Rough figures, taken from calculations and perturbed at random

formula, system, theory, remark, "binding energy Eb (S_{O}[6+] + Cu_{i}[2+] -> (S_{O}-Cu_{i})[8+], positive means attraction) [eV]"
monoclinic hafnium oxide, S_{O}-Cu_{i} associate, approximate HSE06, the host may rearrange around S_O–Cu_i(+8); S_O–Cu_i(+8) may not be converged; the host may rearrange around S_O(+6); S_O(+6) may not be converged; a level of S_O–Cu_i may be missing, -2.27